Estimated by a model fitted to DFT

crystal; functional; remark; work of separation W_sep [J/m2]
Ti2InN(0001) [P6_3/mmc]/Fe(111) [Im-3m] interface; ML-r2SCAN+rVV10; -; 4.55
FeCo(110) [Pm-3m]/NaHoS2(0001) [R-3m] interface; ML-r2SCAN+rVV10; this method failed a lab check: work of separation; 0.51
Pm-3m FeRh(110) on P63/mmc MoTe2(0001); ML-r2SCAN+rVV10; this method failed a lab check: work of separation; 1.17
Pm-3n V3Sb(110) on Fm-3m Pd(110); ML-r2SCAN+rVV10; -; 5.95
P63/mmc Pt2B(0001) on Fm-3m LiI(100); ML-r2SCAN+rVV10; this method failed a lab check: work of separation; 0.84
YPd3(110) [Pm-3m]/Ta2Ni(110) [I4/mcm] interface; ML-r2SCAN+rVV10; -; 4.72
Co2FeAl(111) [Fm-3m]/CdS(111)A [F-43m] interface; ML-r2SCAN+rVV10; this method failed a lab check: work of separation; 1.99
NbN(100) [Fm-3m]/NaCl(110) [Fm-3m] interface; ML-r2SCAN+rVV10; this method failed a lab check: work of separation; 0.44